Predictions of a model fitted to DFT for known or invented materials

With an ML model of a dielectric-dependent hybrid + SOC, we obtain for a Pb₀.₅Sr₀.₅HfO₃/Ba₀.₅Sr₀.₅Hf₀.₂₅Ti₀.₇₅O₃ heterostructure, (001) orientation, at the in-plane lattice constant of SrZr₀.₅Hf₀.₅O₃ (remark: this method failed a lab check) a valence band lineup (Sr₀.₅Pb₀.₅HfO₃ measured from Ba₀.₅Sr₀.₅Hf₀.₂₅Ti₀.₇₅O₃) of 0.49 eV.
With an ML model of a dielectric-dependent hybrid + SOC, we obtain for a β-Al₁.₂₅In₀.₅Ga₀.₂₅O₃/β-In₀.₅Al₀.₅GaO₃ heterostructure, (010) orientation, at the in-plane lattice constant of β-Ga₂O₃ (remark: this method failed a lab check) a valence band lineup (β-Al₁.₂₅In₀.₅Ga₀.₂₅O₃ measured from β-Al₀.₅In₀.₅GaO₃) of -0.35 eV.
Calculations on KTaO3/PbSnO3 on GdScO3(001) with an ML model of a dielectric-dependent hybrid + SOC (remark: this method failed a lab check) yield a valence band lineup (KTaO₃ measured from PbSnO₃) of -0.62 eV.
Calculations on a BiInO₃/Sr₀.₅Pb₀.₅Hf₀.₇₅Sn₀.₂₅O₃ heterostructure, (001) orientation, at the in-plane lattice constant of LaScO₃ with an ML model of a dielectric-dependent hybrid + SOC (remark: this method failed a lab check) yield a valence band lineup (BiInO₃ measured from Sr₀.₅Pb₀.₅Hf₀.₇₅Sn₀.₂₅O₃) of 0.12 eV.
With an ML model of a dielectric-dependent hybrid + SOC, we obtain for a β-Al₀.₅In₀.₂₅Ga₁.₂₅O₃/β-In₀.₂₅Al₀.₇₅GaO₃ heterostructure, (010) orientation, at the in-plane lattice constant of β-In₀.₂₅Ga₁.₇₅O₃ (remark: this method failed a lab check) a valence band lineup (β-Al₀.₅In₀.₂₅Ga₁.₂₅O₃ measured from β-Al₀.₇₅In₀.₂₅GaO₃) of 0.08 eV.
With an ML model of a dielectric-dependent hybrid + SOC, we obtain for La0.5Y0.5Al0.5Sc0.5O3/Ba0.5Sr0.5TiO3 on SrTiO3(001) (remark: this method failed a lab check) a valence band lineup (La₀.₅Y₀.₅Al₀.₅Sc₀.₅O₃ measured from Ba₀.₅Sr₀.₅TiO₃) of -0.40 eV.
With an ML model of a dielectric-dependent hybrid + SOC, we obtain for a β-Ga₁.₅In₀.₅O₃/β-Ga₁.₇₅Al₀.₂₅O₃ heterostructure, (2̄01) orientation, at the in-plane lattice constant of β-Al₀.₅Ga₁.₅O₃ (remark: this method failed a lab check) a valence band lineup (β-In₀.₅Ga₁.₅O₃ measured from β-Al₀.₂₅Ga₁.₇₅O₃) of 0.37 eV.
Calculations on a PbGe₀.₇₅Ti₀.₂₅O₃/CaHfO₃ heterostructure, (001) orientation, at the in-plane lattice constant of BaTiO₃ with an ML model of a dielectric-dependent hybrid + SOC (remark: this method failed a lab check) yield a valence band lineup (PbTi₀.₂₅Ge₀.₇₅O₃ measured from CaHfO₃) of 1.21 eV.